| crystal | space group | method | result |
|---|---|---|---|
| Zn₂In₃NbO₉ | Cmcm, #63 | ML-HSE06 | net moment 0.000 μB/atom |
| Nd₃AlO₆ | Cmc2₁, #36 | ML-r2SCAN and HSE06 | refractive index 1.92 |